A fitted model's guesses for materials that may not exist (not simulated directly)

melt-quenched amorphous In<sub>0.59</sub>Al<sub>0.28</sub>Ga<sub>0.07</sub>Zn<sub>0.06</sub>O<sub>x</sub> by ML-r2SCAN+rVV10 (remark: a learned potential made the glass) → Young modulus 114 GPa
amorphous Si83Sn17 oxynitride with 29% N by ML-r2SCAN+rVV10 (remark: a learned potential made the glass) → Young modulus 109 GPa
melt-quenched amorphous Ti<sub>0.81</sub>B<sub>0.19</sub>O<sub>x</sub> by ML-r2SCAN+rVV10 (remark: a learned potential made the glass) → Young modulus 110 GPa
melt-quenched amorphous Ti<sub>0.68</sub>Ga<sub>0.23</sub>Sc<sub>0.09</sub>O<sub>x</sub> by ML-r2SCAN+rVV10 (remark: a learned potential made the glass) → Young modulus 123 GPa
melt-quenched amorphous Ca<sub>0.9</sub>Ta<sub>0.1</sub>O<sub>x</sub> by ML-r2SCAN+rVV10 (remark: a learned potential made the glass) → Young modulus 73 GPa
a-Co<sub>0.74</sub>P<sub>0.26</sub> by ML-r2SCAN meta-GGA (remark: a learned potential made the glass; the modulus is about 15% above a fully relaxed glass's) → Young modulus 173 GPa
melt-quenched amorphous Te<sub>0.47</sub>Pb<sub>0.31</sub>La<sub>0.15</sub>Al<sub>0.07</sub>O<sub>x</sub> by ML-r2SCAN+rVV10 (remark: a learned potential made the glass) → Young modulus 38 GPa
melt-quenched amorphous Se<sub>0.71</sub>As<sub>0.29</sub> by ML-r2SCAN+rVV10 (remark: a learned potential made the glass) → Young modulus 14 GPa
amorphous Si82Ba8B6Ti4 oxynitride with 22% N by ML-r2SCAN+rVV10 (remark: a learned potential made the glass) → Young modulus 82 GPa
melt-quenched amorphous In<sub>0.57</sub>Sn<sub>0.29</sub>Mg<sub>0.14</sub>O<sub>x</sub> by ML-r2SCAN+rVV10 (remark: a learned potential made the glass) → Young modulus 116 GPa
amorphous Si46Sn26Te28 by ML-r2SCAN+rVV10 (remark: a learned potential made the glass) → Young modulus 45 GPa
amorphous Te74Cr12Ta8La6 oxide by ML-r2SCAN+rVV10 (remark: a learned potential made the glass) → Young modulus 51 GPa
melt-quenched amorphous Al<sub>0.49</sub>W<sub>0.19</sub>Si<sub>0.18</sub>K<sub>0.14</sub>O<sub>x</sub> by ML-r2SCAN+rVV10 (remark: a learned potential made the glass) → Young modulus 59 GPa
amorphous Zr43La36Hf21 oxide by ML-r2SCAN+rVV10 (remark: a learned potential made the glass) → Young modulus 113 GPa
melt-quenched amorphous S<sub>0.42</sub>Te<sub>0.31</sub>Ge<sub>0.27</sub> by ML-r2SCAN+rVV10 (remark: a learned potential made the glass) → Young modulus 18 GPa
amorphous Sn57Si21In14Ga8 oxide by ML-r2SCAN+rVV10 (remark: a learned potential made the glass) → Young modulus 107 GPa
melt-quenched amorphous La<sub>0.72</sub>Si<sub>0.28</sub>O<sub>x</sub> by ML-r2SCAN+rVV10 (remark: a learned potential made the glass) → Young modulus 78 GPa
melt-quenched amorphous Ta<sub>0.54</sub>Hf<sub>0.4</sub>Zn<sub>0.06</sub>O<sub>x</sub> by ML-r2SCAN+rVV10 (remark: a learned potential made the glass) → Young modulus 112 GPa
melt-quenched amorphous Ge<sub>0.38</sub>Zn<sub>0.3</sub>Hf<sub>0.21</sub>Al<sub>0.11</sub>O<sub>x</sub> by ML-r2SCAN+rVV10 (remark: a learned potential made the glass) → Young modulus 99 GPa
melt-quenched amorphous Si<sub>0.66</sub>Li<sub>0.23</sub>Lu<sub>0.11</sub>O<sub>x</sub> by ML-r2SCAN+rVV10 (remark: a learned potential made the glass) → Young modulus 70 GPa
amorphous P59S41 by ML-r2SCAN+rVV10 (remark: a learned potential made the glass) → Young modulus 16 GPa
melt-quenched amorphous Ga<sub>0.49</sub>Mg<sub>0.31</sub>Zn<sub>0.2</sub>O<sub>x</sub> by ML-r2SCAN+rVV10 (remark: a learned potential made the glass) → Young modulus 108 GPa
amorphous Si73H27 at 1.685 g/cm³ by ML-r2SCAN+rVV10 (remark: a learned potential made the glass) → Young modulus 50 GPa
melt-quenched amorphous La<sub>0.85</sub>Li<sub>0.15</sub>O<sub>x</sub> by ML-r2SCAN+rVV10 (remark: a learned potential made the glass) → Young modulus 74 GPa